## amorphous Si–Ta–O–N (31.8 at.% Si, 4.3 at.% Ta, 42.8 at.% O and 21.1 at.% N)
ML-r²SCAN results
remark: a learned potential made the glass
formation energy per atom (ΔE_f): -2.18 eV atom⁻¹

## C7H9N (Fdd2), (011) facet
ML-r2SCAN+rVV10 results
E_vac − E_VBM: 5.35 eV